Compound, Symmetry, Case, Method, Remark, Result
La12Zr3Bi3N12O4, Cmmm, (221) surface, ML-r²SCAN+rVV10, -, surface energy 1.05 J/m²
Cu2Au4Zn5, P2/m, -, ML-r²SCAN, -, energy of formation -0.13 eV per atom
Cs2LiCoF6, Immm, -, ML-r²SCAN+U, -, mean electron mass 41 electron masses
Ag9Te2S4, P321, -, ML-r²SCAN, -, shear modulus 11.0 GPa
Sr7AgPd24O32, Im-3, -, ML-r²SCAN, -, shear modulus 62 GPa
Co (10-10)–1L MoS2 interface, -, -, ML-r²SCAN+rVV10, -, unrelaxed work of separation 1.35 J/m²
NiSi2 (111)–1L Bi2Se3 interface, -, -, ML-r²SCAN+rVV10, -, unrelaxed work of separation 0.48 J/m²
NbAs (001) (I41md)/NiTiO3 (0001) (R-3) interface, -, -, ML-r²SCAN+rVV10 with HSE06 band edges, this method failed a lab check, electron barrier 0.73 eV
germanium, R-3m, Al at infinite dilution, ML-r²SCAN+rVV10, -, heat of solution from its element 0.40 eV
MgCd2(PO4)2, P-1, -, ML-r²SCAN, -, bulk modulus 89 GPa
Zn15Cr, P-6m2, "neutral zinc vacancy, in the zinc-rich limit", ML-r²SCAN, -, defect formation energy 0.08 eV
"BaZr0.75Ti0.25O3/PbHfO3 heterojunction, pseudomorphic on LaScO3(001)", -, -, an ML model of a dielectric-dependent hybrid + spin-orbit coupling, this method failed a lab check, electron barrier from the first layer into the second -0.04 eV
Ca5Nb3InOs, C2/m, -, ML-r²SCAN, -, plasma frequency 2.24 eV
BaVSi2O7, I4/mmm, -, ML-HSE06, -, predicted band gap 4.09 eV
ZrRuSi/Ge (111) Schottky junction, -, -, ML-r²SCAN with HSE06 band edges, this method failed a lab check, electron barrier 0.48 eV
Cd3SeTe2, Fdd2, "selenium interstitial, in the growth limit that most favours this defect", ML-r²SCAN+rVV10 with HSE06 band edges, further charges may be stable, formation energy with Fermi level in mid gap 1.60 eV
Mg, Fm-3m, dilute In solute, ML-r²SCAN, -, heat of solution from its element -0.32 eV
Ba56Se41Sb3 glass, -, -, ML-r²SCAN with HSE06's shift, a learned potential made the glass; this method failed a lab check, predicted Tauc gap 2.21 eV
RbCoF4, Cmcm, -, ML-HSE06, -, predicted band gap 4.09 eV
Fm-3m MgS(100) on Pm-3m SrZrO3(110), -, -, ML-r²SCAN+rVV10 with HSE06 band edges, -, valence offset (film less substrate) 1.52 eV
amorphous Ge8Te89Se3, -, -, ML-r²SCAN+rVV10, a learned potential made the glass, Young's modulus 18.9 GPa
LiH22C16N9O5, P-1, -, ML-r²SCAN+rVV10, -, predicted band gap 3.23 eV
Pu2UTl4PtSe8, Pnma, -, ML-r²SCAN+rVV10, -, mean electron mass 7.4 electron masses
WSi2 (001) (I4/mmm)/SnO2 (110) (P42/mnm) interface, -, -, ML-r²SCAN+rVV10, this method failed a lab check, work of separation 2.14 J/m²